Surrogate-model predictions

Task: estimate the ML-HSE06 result for a complex of an O vacancy and a vanadium interstitial in theta-aluminium oxide.
Answer: pair binding energy for Fermi level in the middle of the gap (energy cost of separating the pair) 0.8 eV